Estimated by a model fitted to DFT

Q: What does surrogate r2SCAN+rVV10 give for fcc silver(111) grown on cubic LaZn(110)?
A: The ideal work of separation is 2.01 J m-2.

Task: estimate the surrogate r2SCAN+rVV10 result for cubic scandium trialuminide (110) grown on rhombohedral RbHoO<sub>2</sub>(0001) (remark: this method failed a lab check: work of separation).
Answer: ideal work of separation 0.34 J m-2

Task: estimate the surrogate r2SCAN+rVV10 result for P6422 TaSi2(0001) on R-3m Bi2Te2S(0001) (remark: this method failed a lab check: work of separation).
Answer: ideal work of separation 0.84 J m-2

Task: estimate the surrogate r2SCAN+rVV10 result for R-3m Al4C3(0001) on P-3m1 Cs2PtC2(10-10).
Answer: ideal work of separation 0.38 J m-2

Q: What does surrogate r2SCAN+rVV10 give for trigonal tin diselenide (0001) grown on cubic cadmium telluride (110)?
A: The ideal work of separation is 0.19 J m-2.

Q: What does surrogate r2SCAN+rVV10 give for half-Heusler lithium zinc phosphide (110) grown on cubic cobalt aluminate (110)?
A: The ideal work of separation is 1.5 J m-2.

Task: estimate the surrogate r2SCAN+rVV10 result for Pt3Sn(111) on BeO(11−20) (wurtzite structure) (remark: this method failed a lab check: a work of adhesion's change between two substrates).
Answer: ideal work of separation 0.58 J m-2

Task: estimate the surrogate r2SCAN+rVV10 result for orthorhombic barium zinc fluoride (010) grown on monoclinic AlWO<sub>4</sub>(20-1).
Answer: ideal work of separation 0.5 J m-2